Estimated by a model fitted to DFT

bixbyite In₂O₃ [Ia-3, #206], Mnᵢ–Sc_In by surrogate HSE06 hybrid DFT -> E_bind (isolated defects minus complex) for Sc_In× + Mnᵢ•• -> (Sc_In–Mnᵢ)•• 0.28 eV
OZn, In_Zn–C_O by ML-estimated HSE06 hybrid DFT -> E_bind (isolated defects minus complex) for C_O× + In_Zn• -> (C_O–In_Zn)• 0.23 eV
monoclinic Ga₂O₃, Cl_O–B_Ga by estimated HSE06 hybrid DFT -> E_bind (isolated defects minus complex) for B_Ga• + Cl_O• -> (B_Ga–Cl_O)•• 0.39 eV
zinc-blende InP [F-43m], Al on In's site next to Ga on P's site by surrogate HSE06 hybrid DFT -> E_bind (isolated defects minus complex) for Fermi energy at the conduction band edge -0.04 eV
rutile TiO2 [P42/mnm], F on O's site next to interstitial N by estimated HSE06 hybrid DFT -> E_bind (isolated defects minus complex) for F_O• + Nᵢ•• -> (F_O–Nᵢ)••• 0.03 eV
monoclinic HfO2 [P21/c], S on O's site next to Y on Hf's site by ML-estimated HSE06 hybrid DFT -> E_bind (isolated defects minus complex) for S_O•••••• + Y_Hf′ -> (S_O–Y_Hf)••••• 1.65 eV
tetragonal O₃SrTi, Nᵢ–Ge_Ti by surrogate HSE06 hybrid DFT -> E_bind (isolated defects minus complex) for Ge_Ti× + Nᵢ′ -> (Ge_Ti–Nᵢ)′ -0.02 eV
monoclinic O₂Zr, Hf_Zr–Cl_O by ML-estimated HSE06 hybrid DFT -> E_bind (isolated defects minus complex) for Cl_O′ + Hf_Zr× -> (Cl_O–Hf_Zr)′ 0.16 eV
rutile O₂Sn [P4₂/mnm, #136], Nb_Sn–K_Sn by ML-predicted HSE06 hybrid DFT -> E_bind (isolated defects minus complex) for K_Sn′′′ + Nb_Sn• -> (K_Sn–Nb_Sn)′′ 1.72 eV
beta-N₄Si₃ [P6₃/m, #176], vanadium at an interstitial site complexed with a missing N atom by ML-HSE06 hybrid DFT -> E_bind (isolated defects minus complex) for Fermi energy at the valence band edge -1.59 eV
AlN, Hᵢ–Mn_Al by surrogate HSE06 hybrid DFT -> E_bind (isolated defects minus complex) for Mn_Al′ + Hᵢ• -> (Mn_Al–Hᵢ)× 1.31 eV
diamond cubic Si [Fd-3m], interstitial Li next to interstitial Si by surrogate HSE06 hybrid DFT -> E_bind (isolated defects minus complex) for Liᵢ• + Siᵢ•• -> (Liᵢ–Siᵢ)••• -0.4 eV